Surrogate-model predictions for known or invented materials (not first-principles results)

We ran ML-r2SCAN+rVV10 on Ca1 In2 Se4 (Cmcm, #63) and found that its electron effective mass is 0.21 m_e.

When N2 O1 Te2 Y4 (C2/m, #12) is calculated with ML-DFT (r2SCAN), the electron effective mass is 0.9 m_e.

When As1 O2 (C2/m, #12) is calculated with ML-r2SCAN+rVV10, the electron effective mass is 0.8 m_e.

We ran ML-r2SCAN+rVV10 on Bi2 H7 (P2<sub>1</sub>/m, #11) and found that its electron effective mass is 0.4 m_e.